| compound | space group | system | functional | remark | result |
|---|---|---|---|---|---|
| La7NpO9S6Sc | P212121, orthorhombic | - | ML-r2SCAN | - | hole mass 5.9 m_e |
| (121) Cu4Ge4Np3 surface | Immm, orthorhombic | - | ML-r2SCAN | - | work function 3.77 eV |
| (110) MgN3Ti2 surface | I4/mmm, tetragonal | - | ML-r2SCAN | - | surface energy 1.27 J/m² |
| CuO4Rb2V | Pnma, orthorhombic | O vacancy defect (Va_O) | ML-r2SCAN with HSE06 band edges | further charges may be stable | transition level above valence band (+1/0) 1.70 eV |
| La3VO6 | Cmc21 | - | ML-HSE06 | - | estimated band gap 2.59 eV |
| largely disordered BeIr/amorphous ZrO2 interface, with 4.5 interfacial O atoms per nm² | - | - | ML-r2SCAN | a learned potential made the glass | unrelaxed work of separation 3.84 J/m² |
| Ca3MgAg6Ru2Cl20 | P-1 | - | ML-r2SCAN+rVV10 | - | formation energy -1.40 eV per atom |
| Hf4VInPd2O16 | P21/c | - | ML-r2SCAN | - | shear modulus 84 GPa |